Machine-learning estimates (not first-principles results):

Q: What does ML-DFT (r2SCAN) give for Mg₃CaCs₄At₃H₈Cl (P1̄)?
A: The me* is 0.6 m₀.

Task: estimate the ML-r2SCAN+rVV10 result for K₂PbCl₄ (potassium tetrachloroplumbate(II)) (Pbam).
Answer: me* 0.9 m₀

Q: What does ML-DFT (r2SCAN) give for LaTiNbO₆ (lanthanum titanium niobium oxide) (P2₁2₁2₁)?
A: The me* is 5 m₀.

Q: What does ML-r2SCAN+rVV10 give for Hf₂Cs₃P₅S₁₈ (Cc)?
A: The me* is 4 m₀.

Task: estimate the ML-DFT (r2SCAN) result for BiNbO4 (F-43m).
Answer: me* 1.6 m₀

Q: What does ML-HSE06 with spin-orbit coupling where it matters give for La₃BeVS₇ (lanthanum beryllium vanadium sulfide) (I4₁/a)?
A: The me* is 3 m₀.

Task: estimate the ML-DFT (r2SCAN) result for CaLiSb₂F₁₃ (I4̄m2).
Answer: me* 0.9 m₀

Q: What does ML-r2SCAN+U+rVV10 give for TiCoAs₂O₆ (Cm)?
A: The me* is 5 m₀.

Task: estimate the ML-DFT (r2SCAN) result for RbBa6Ag3F28 (P-43m).
Answer: me* 12 m₀

Task: estimate the ML-DFT (r2SCAN) result for Ba₃HfO₅ (barium hafnium oxide) (P4/ncc).
Answer: me* 0.7 m₀

Q: What does ML-DFT (r2SCAN) give for skutterudite iridium triarsenide?
A: The me* is 0.5 m₀.

Task: estimate the ML-r2SCAN+rVV10 result for MgMnSe₂ (magnesium manganese selenide) (C2/c).
Answer: me* 0.6 m₀

Task: estimate the ML-r2SCAN+U result for InTiO₃ (indium titanium oxide) (R3̄).
Answer: me* 3 m₀

Task: estimate the ML-r2SCAN+U result for NaNb2Cr4FeO19 (C2/m).
Answer: me* 2.4 m₀

Task: estimate the ML-r2SCAN+rVV10 result for K₂LiRuBr₆ (potassium lithium ruthenium bromide) (C2/m).
Answer: me* 7 m₀

Task: estimate the ML-r2SCAN+rVV10 result for KAuUTe3 (Cmcm).
Answer: me* 3 m₀

Task: estimate the ML-DFT (r2SCAN) result for MgAl3PTe4 (P1).
Answer: me* 0.5 m₀

Q: What does ML-DFT (r2SCAN) give for Zn8In7Al8SbO32 (C2/m)?
A: The me* is 0.4 m₀.

Q: What does ML-DFT (r2SCAN) give for NaCr₃Te₃ (sodium chromium telluride) (P6₃/m)?
A: The me* is 0.8 m₀.

Q: What does ML-DFT (r2SCAN) give for takedaite (tricalcium diborate)?
A: The me* is 0.6 m₀.

Task: estimate the ML-r2SCAN+rVV10 result for C₁₄H₁₀N₄O₆Te (P1̄).
Answer: me* 6 m₀

Q: What does ML-DFT (r2SCAN) give for BaZrNiO₆ (barium zirconium nickel oxide) (P1)?
A: The me* is 11 m₀.

Q: What does ML-DFT (r2SCAN) give for ordered Sr₃Mg₀.₆Zn₀.₄O₄ (Cmmm)?
A: The me* is 0.4 m₀.

Q: What does ML-DFT (r2SCAN) give for BiO(HCO3) (P21/c)?
A: The me* is 1.3 m₀.

Q: What does ML-r2SCAN+rVV10 give for ordered GeTe₂.₂₅S₀.₇₅C₂ (P1̄)?
A: The me* is 0.5 m₀.

Q: What does ML-DFT (r2SCAN) give for Li4Be3(AsS4)3Cl (P-43n)?
A: The me* is 1.3 m₀.

Q: What does ML-r2SCAN+rVV10 give for P₁₂H₁₂Cl₄CuSe₂ (P1̄)?
A: The me* is 14 m₀.

Q: What does ML-DFT (r2SCAN) give for Li2MgGeTe4 (Pmn21)?
A: The me* is 0.7 m₀.

Q: What does ML-DFT (r2SCAN) give for Sm₃MnAlS₇ (samarium manganese aluminum sulfide) (P6₃)?
A: The me* is 3 m₀.

Q: What does ML-DFT (r2SCAN) give for AuAsP₂O₈ (C2/m)?
A: The me* is 0.8 m₀.

Q: What does ML-DFT (r2SCAN) give for Sr2CdTeO6 (P21/c)?
A: The me* is 0.4 m₀.

Task: estimate the ML-r2SCAN+U result for Rb5CaNi4F15 (P-1).
Answer: me* 19 m₀